crystal; theory; remark; electron injection barrier [eV]
LaMg(100) (Pm-3m) contact to HfS₃(001) (P2₁/m); ML-r2SCAN+rVV10 with HSE06 band edges; this method failed a lab check; -0.01
Cmcm TiSi2(010) on R3c LiTaO3(11-20); ML-r2SCAN+rVV10 with HSE06 band edges; this method failed a lab check; 0.82
I41md NbP(103) on P63/mmc SrCuAs(0001); ML-r2SCAN+rVV10 with HSE06 band edges; this method failed a lab check; 0.79
P63/mmc Dy(10-10) on P63/mmc YCuO2(11-22); ML-r2SCAN+rVV10 with HSE06 band edges; "this method failed a lab check; 4f levels left out"; 1.29
Au(100) (Fm-3m) contact to MgAl₂O₄(100) (Fd-3m), fit 3; ML-r2SCAN+rVV10 with HSE06 band edges; this method failed a lab check; 3.37
ScNi₂(100) (Fd-3m) contact to Li₃P(10-10) (P6₃/mmc), fit 4; ML-r2SCAN+rVV10 with HSE06 band edges; this method failed a lab check; -0.15
Ba₂Nb₅O₉(001) (P4/mmm) contact to B₆O(0001) (R-3m), fit 2; ML-r2SCAN+rVV10 with HSE06 band edges; this method failed a lab check; 0.45
Au(100) (Fm-3m) contact to Cu₂ZnSnS₄(100) (I-4); ML-r2SCAN+rVV10 with HSE06 band edges; this method failed a lab check; 0.64